Machine-learning estimates, not calculations

Task: estimate the estimated r2SCAN+rVV10 result for P63/mmc C(0001) on Fm-3m NbN(100).
Answer: interfacial work of separation 0.6 J/m2

Task: estimate the estimated r2SCAN+rVV10 result for P63/mmc Cd(10-10) on P42/mnm TiO2(101) (remark: this method failed a lab check: work of separation).
Answer: interfacial work of separation 0.67 J/m2

Q: What does estimated r2SCAN+rVV10 give for Mg(0001) covered by TaNi2(110)?
A: The interfacial work of separation is 2.7 J/m2.

Task: estimate the estimated r2SCAN+rVV10 result for Lu2Si2O7(010) covered by Fe4N(111) (remark: this method failed a lab check: work of separation).
Answer: interfacial work of separation 1.45 J/m2

Task: estimate the estimated r2SCAN+rVV10 result for Imm2 Cu2GeTe3(010) on I41/amd TiO2(101) (remark: this method failed a lab check: work of separation).
Answer: interfacial work of separation 0.29 J/m2

Task: estimate the estimated r2SCAN+rVV10 result for Ba3TiS5(001) covered by KDyS2(10-14).
Answer: interfacial work of separation 0.66 J/m2

Q: What does estimated r2SCAN+rVV10 give for Pd4Se(110) covered by Cr2AlC(0001)?
A: The interfacial work of separation is 5.37 J/m2.

Q: What does estimated r2SCAN+rVV10 give for Fm-3m Ag(100) on Fdd2 Sr3P4(100) (remark: this method failed a lab check: work of separation)?
A: The interfacial work of separation is 1.27 J/m2.

Task: estimate the estimated r2SCAN+rVV10 result for AlSb(100) covered by PtGe2(110) (remark: this method failed a lab check: work of separation).
Answer: interfacial work of separation 1.26 J/m2

Q: What does estimated r2SCAN+rVV10 give for CuAu(101)/CrB-structured NbB(111) (remark: this method has passed no lab check, and failed one on pairs that react)?
A: The interfacial work of separation is 3.21 J/m2.

Q: What does estimated r2SCAN+rVV10 give for P-6m2 WC(10-10) on Cmcm TiSi2(010)?
A: The interfacial work of separation is 4.06 J/m2.

Task: estimate the estimated r2SCAN+rVV10 result for ZnIn2Se4(001) covered by MgAl2O4(100).
Answer: interfacial work of separation 1.07 J/m2

Q: What does estimated r2SCAN+rVV10 give for PtGe2(110) covered by Ni2Si(101)?
A: The interfacial work of separation is 2.54 J/m2.

Q: What does estimated r2SCAN+rVV10 give for ZrB2(10-11) covered by CoGa3(111)?
A: The interfacial work of separation is 2.66 J/m2.

Q: What does estimated r2SCAN+rVV10 give for P4/mmm FePt(101) on F-43m AlAs(111)A (remark: this method failed a lab check: work of separation)?
A: The interfacial work of separation is 1.85 J/m2.

Q: What does estimated r2SCAN+rVV10 give for Pt(111)/Ti-terminated orthorhombic perovskite-structured CaTiO3(010) (remark: this method failed a lab check: a work of adhesion's change between two substrates)?
A: The interfacial work of separation is 1.4 J/m2.